Al₀.₁₂₅In₀.₈₇₅P–ZnTe₀.₃₇₅Se₀.₆₂₅ heterointerface grown on InP(001) by ML-HSE06 + spin-orbit coupling (remark: this method failed a lab check) → band offset CBM(ZnSe₀.₆₂₅Te₀.₃₇₅) − CBM(In₀.₈₇₅Al₀.₁₂₅P) 0.3 eV
Zn₀.₄₃₇₅Cd₀.₅₆₂₅Se₀.₇₅Te₀.₂₅–HgTe₀.₁₈₇₅Se₀.₈₁₂₅ heterointerface grown on InP(110) by ML-HSE06 + spin-orbit coupling (remark: this method failed a lab check) → band offset CBM(HgSe₀.₈₁₂₅Te₀.₁₈₇₅) − CBM(Zn₀.₄₃₇₅Cd₀.₅₆₂₅Se₀.₇₅Te₀.₂₅) -1.0 eV
In₀.₅₆₂₅Al₀.₀₆₂₅Ga₀.₃₇₅As–AlP heterointerface grown on InP(001) by ML-HSE06 + spin-orbit coupling (remark: this method failed a lab check) → band offset CBM(AlP) − CBM(In₀.₅₆₂₅Al₀.₀₆₂₅Ga₀.₃₇₅As) 0.2 eV
Cd0.125Zn0.875O/Al0.25Ga0.75N on ZnO(10−10) by ML-HSE06 + spin-orbit coupling (remark: this method failed a lab check) → band offset CBM(Al₀.₂₅Ga₀.₇₅N) − CBM(Cd₀.₁₂₅Zn₀.₈₇₅O) 0.8 eV
Cd₀.₄₃₇₅Zn₀.₅₆₂₅Se–Zn₀.₃₁₂₅Hg₀.₆₈₇₅Se heterointerface grown on Zn₀.₆₂₅Cd₀.₃₇₅Se(001) by ML-HSE06 + spin-orbit coupling (remark: this method failed a lab check) → band offset CBM(Hg₀.₆₈₇₅Zn₀.₃₁₂₅Se) − CBM(Zn₀.₅₆₂₅Cd₀.₄₃₇₅Se) -1.0 eV
In₀.₁₂₅Al₀.₈₇₅As₀.₁₂₅Sb₀.₈₇₅–AlSb heterointerface grown on GaAs₀.₃₇₅Sb₀.₆₂₅(001) by ML-HSE06 + spin-orbit coupling (remark: this method failed a lab check) → band offset CBM(AlSb) − CBM(In₀.₁₂₅Al₀.₈₇₅As₀.₁₂₅Sb₀.₈₇₅) 0.0 eV
Al₀.₈₇₅In₀.₁₂₅As–In₀.₁₈₇₅Al₀.₈₁₂₅As₀.₈₁₂₅Sb₀.₁₈₇₅ heterointerface grown on InP(001) by ML-HSE06 + spin-orbit coupling (remark: this method failed a lab check) → band offset CBM(In₀.₁₈₇₅Al₀.₈₁₂₅As₀.₈₁₂₅Sb₀.₁₈₇₅) − CBM(In₀.₁₂₅Al₀.₈₇₅As) 0.2 eV
Al₀.₈₁₂₅In₀.₁₈₇₅N–Ga₀.₈₇₅In₀.₁₂₅N heterointerface grown on AlN(0001) by ML-HSE06 + spin-orbit coupling (remark: this method failed a lab check) → band offset CBM(In₀.₁₂₅Ga₀.₈₇₅N) − CBM(In₀.₁₈₇₅Al₀.₈₁₂₅N) -0.6 eV
Ga₀.₄₃₇₅In₀.₅₆₂₅As–Cd₀.₅₆₂₅Mg₀.₄₃₇₅S₀.₃₁₂₅Se₀.₆₈₇₅ heterointerface grown on Zn₀.₆₂₅Cd₀.₃₇₅Se(001) by ML-HSE06 + spin-orbit coupling (remark: this method failed a lab check) → band offset CBM(Cd₀.₅₆₂₅Mg₀.₄₃₇₅S₀.₃₁₂₅Se₀.₆₈₇₅) − CBM(In₀.₅₆₂₅Ga₀.₄₃₇₅As) 0.4 eV
In₀.₂₅Ga₀.₇₅As₀.₁₂₅P₀.₈₇₅–AlP₀.₁₂₅As₀.₈₇₅ heterointerface grown on In₀.₁₈₇₅Ga₀.₈₁₂₅P(001) by ML-HSE06 + spin-orbit coupling (remark: this method failed a lab check) → band offset CBM(AlAs₀.₈₇₅P₀.₁₂₅) − CBM(In₀.₂₅Ga₀.₇₅As₀.₁₂₅P₀.₈₇₅) -0.4 eV
Ga₀.₈₁₂₅In₀.₁₈₇₅Sb–Ga₀.₉₃₇₅In₀.₀₆₂₅Sb heterointerface grown on InP(001) by ML-HSE06 + spin-orbit coupling (remark: this method failed a lab check) → band offset CBM(In₀.₀₆₂₅Ga₀.₉₃₇₅Sb) − CBM(In₀.₁₈₇₅Ga₀.₈₁₂₅Sb) 0.1 eV
GaAs₀.₄₃₇₅P₀.₃₇₅Sb₀.₁₈₇₅–AlAs heterointerface grown on Si₀.₁₅₆₂₅Ge₀.₈₄₃₇₅(001) by ML-HSE06 + spin-orbit coupling (remark: this method failed a lab check) → band offset CBM(AlAs) − CBM(GaAs₀.₄₃₇₅P₀.₃₇₅Sb₀.₁₈₇₅) -0.2 eV